Read every value below as a machine-learned estimate of what the stated method would give, not as a calculation or measurement. Some random noise has been added.

The table lists the ML-predicted HSE06 binding energy (cost of moving the two defects far apart, all species neutral) for a defect pair in Ge (Fd-3m) with substitutional Mn next to Ag occupying one Ge site as 0.3 eV.
Based on ML-predicted r2SCAN, the minimum segregation energy (interface minus semiconductor interior, at the most favourable site) for the ZrSi/Ge(110) heterointerface hosting interstitial F (remark: an idealized interface) is estimated at -1.5 eV.
ML-predicted r2SCAN predicts the segregation energy (final minus initial energy as the dopant leaves the semiconductor interior for the best interface site) for substitutional C on the Si site at the Si(110) face beneath a layer of HfGa3 (remark: an idealized interface) to be -1.2 eV.
If ML-predicted r2SCAN is used for an extra Co atom between lattice sites at the Hf2Pd/Si(001) interface (remark: an idealized interface), the resulting interface segregation energy (lowest-energy interface site minus semiconductor bulk site) is -1.8 eV.
For a system consisting of a single vanadium interstitial next to the Mn_i defect in silicon, the ML-predicted HSE06 neutral-state binding energy is 1.18 eV.
Our ML-predicted r2SCAN estimate of the interface segregation energy (lowest-energy interface site minus semiconductor bulk site) for Ta at an interstitial site at the plane of contact between Hf (hcp) and Si(001) (remark: an idealized interface) is -1.8 eV.
Note that the ML-predicted r2SCAN interfacial work of separation (both surfaces relaxed, impurity retained by the one that binds it more strongly) for the interface between Au(111) and TiSi2(001) (C49 structure) containing 5.1 atoms/nm² of Ti (remark: not checked against measurements) is 2.6 J/m2.
With ML-predicted r2SCAN+rVV10, the relaxed adhesion energy (work per area to split the interface, minimized over which surface keeps the impurity) for the CuAu(101)/MoO2(-101) (tugarinovite structure) stack with B impurities at 3.7e14 cm⁻² between the layers (remark: this method has passed no lab check, and failed one on pairs that react) is about 1.4 J/m².
Going by ML-predicted r2SCAN, the segregation energy (energy change on moving the dopant from inside the semiconductor to its most stable interface site) for the Cr interstitial at the junction of HfGe (FeB type) and Si(111) (remark: an idealized interface) should be -3.17 eV.
Note that the ML-predicted r2SCAN+rVV10 separation energy per unit area (after relaxation, impurity kept on the side that minimizes the energy) for CuAu(101)/rock salt-type NaF(001) with 6.4 atoms of H per square nanometre between film and substrate (remark: this method failed a lab check: a work of adhesion's change between two substrates) is about 0.21 J/m².
